Estimated by a model fitted to DFT

cubic NaCl (100) with a hexagonal YSi2 (10-10) overlayer
functional: estimated r2SCAN+rVV10
remark: this method failed a lab check: work of separation
work of separation: 0.3 J/m²

P6422 TaSi2(0001) on P6/mmm ZrB2(0001)
functional: estimated r2SCAN+rVV10
work of separation: 4.88 J/m²

Fm-3m ScB12(100) on I41md NbP(001)
functional: estimated r2SCAN+rVV10
work of separation: 4.11 J/m²

TiO2 (101) (I4_1/amd) with a hexagonal ZrB2 (11-20) overlayer
functional: estimated r2SCAN+rVV10
remark: this method failed a lab check: work of separation
work of separation: 2.05 J/m²

rhombohedral RbTmS2 (10-14) with a cubic HfRu (110) overlayer
functional: estimated r2SCAN+rVV10
remark: this method failed a lab check: work of separation
work of separation: 1.55 J/m²

P63/mmc Zn(10-10) on P63/mcm Ti5Si3(10-10)
functional: estimated r2SCAN+rVV10
work of separation: 3.38 J/m²

Fd-3m LaNi2(110) on R-3m B(11-20)
functional: estimated r2SCAN+rVV10
remark: this method failed a lab check: work of separation
work of separation: 4.22 J/m²

hexagonal GaN (10-10) with an emplectite BiCuS2 (001) overlayer
functional: estimated r2SCAN+rVV10
work of separation: 0.81 J/m²

cubic AlAs (111)B with a MAX-phase Ti2GaN (0001) overlayer
functional: estimated r2SCAN+rVV10
remark: this method failed a lab check: work of separation
work of separation: 3.56 J/m²

Fd-3m MgSc2S4(110) on Cc Cu2SiS3(010)
functional: estimated r2SCAN+rVV10
work of separation: 0.73 J/m²

rhombohedral Ti8C5 (0001) with an orthorhombic YGe3 (001) overlayer
functional: estimated r2SCAN+rVV10
work of separation: 3.44 J/m²

hexagonal MnTe (10-10) with a trigonal Sc2C (01-11) overlayer
functional: estimated r2SCAN+rVV10
remark: this method failed a lab check: work of separation
work of separation: 1.36 J/m²

Fm-3m YH2(111) on Fddd TiSi2(001)
functional: estimated r2SCAN+rVV10
work of separation: 2.02 J/m²

P63/mmc Cd(0001) on R-3c InF3(01-12)
functional: estimated r2SCAN+rVV10
remark: this method failed a lab check: work of separation
work of separation: 0.57 J/m²

R-3m Ti5Al2C3(0001) on Cmcm ScGe(001)
functional: estimated r2SCAN+rVV10
work of separation: 3.02 J/m²

hexagonal Cr2AlC (0001) with a cubic YP (100) overlayer
functional: estimated r2SCAN+rVV10
work of separation: 2.85 J/m²